Estimates, from a fitted model

Hi all, just a reminder that the ML-estimated elastic modulus E of Ti3N0.264In0.836C1.8 (P63/mmc) is 303 GPa.